Machine-learning estimates, not calculations

Pm-3m TbHg(100) on Fddd TiSi2(111) by ML-predicted r2SCAN+rVV10 → work of interfacial separation 2.8 J m-2
Cmcm tantalum monoboride (111) on top of P6/mmm iron monostannide (10-10) by ML-predicted r2SCAN+rVV10 → work of interfacial separation 2.9 J m-2
Fd-3m bismuth ruthenate (110) on top of Pm-3n Nb3Pt(110) by ML-predicted r2SCAN+rVV10 → work of interfacial separation 4.8 J m-2
Pnma iron monoboride (210) on top of C2/m cobalt monogermanide (001) by ML-predicted r2SCAN+rVV10 → work of interfacial separation 3.5 J m-2
F-43m indium arsenide (110) on top of F-43m ScNiBi(110) by ML-predicted r2SCAN+rVV10 → work of interfacial separation 1.8 J m-2
P-3m1 SnS2(0001) on R-3m B6As(0001) by ML-predicted r2SCAN+rVV10 → work of interfacial separation 1.9 J m-2
Pbam Ti9Se2(010) on top of I4/mcm pentatungsten trisilicide (100) by ML-predicted r2SCAN+rVV10 → work of interfacial separation 2.3 J m-2
P63/mmc vanadium phosphide (10-10) on top of P63/mmc dysprosium(10-11) by ML-predicted r2SCAN+rVV10 → work of interfacial separation 3.1 J m-2
P4/nmm bismuth oxyiodide (001) on top of I-42m Cu2CdGeTe4(001) by ML-predicted r2SCAN+rVV10 → work of interfacial separation 0.2 J m-2
P-62m tantalum nitride (11-20) on top of Pm-3m Sc3InN(100) by ML-predicted r2SCAN+rVV10 → work of interfacial separation 3.3 J m-2
P-3m1 tantalum hemicarbide (0001) on top of I4/mcm copper dialuminide (110) by ML-predicted r2SCAN+rVV10 → work of interfacial separation 4.1 J m-2
scandium(0001)/sodium tantalate (001) by ML-predicted r2SCAN+rVV10 (remark: this method failed a lab check: a work of adhesion's change between two substrates) → work of separation (WoS) 2.5 J m-2